At the ML-r²SCAN level, PbRaPdO3 in P1, No. 1 shows an electron polaron mass of 1.63 m_0. At the ML-r²SCAN level, BaCa5Sc3Si3N11 in Immm, No. 71 shows an electron polaron mass of 1.64 m_0. According to ML-r²SCAN+rVV10 and r²SCAN, ZnBr2 in Ibam, No. 72 has an electron polaron mass of 0.48 m_0. According to ML-r²SCAN, BaSrPdO3 in Imm2 has an electron polaron mass of 1.06 m_0. According to ML-r²SCAN, BaSrCo2O5 in C2/c, No. 15 has an electron polaron mass of 8.7 m_0. At the ML-r²SCAN level, Y2Se5O13 in P-1 shows an electron polaron mass of 6.7 m_0. According to ML-r²SCAN, BaCaB8O14 in C2, No. 5 has an electron polaron mass of 1.09 m_0. According to ML-r²SCAN+rVV10 and r²SCAN, GaPPt3Se3S7 in P-1, No. 2 has an electron polaron mass of 0.65 m_0. According to ML-r²SCAN, ordered Ga1.75Al0.25O3 in P-1, No. 2 has an electron polaron mass of 0.357 m_0. At the ML-r²SCAN level, OsAsS in P21/c, No. 14 shows an electron polaron mass of 1.17 m_0. According to ML-r²SCAN+rVV10 and r²SCAN, K5BePoGe2P3 in P-1, No. 2 has an electron polaron mass of 1.21 m_0. According to ML-r²SCAN, PbHg3Ti4O12 in Im-3 has an electron polaron mass of 1.12 m_0.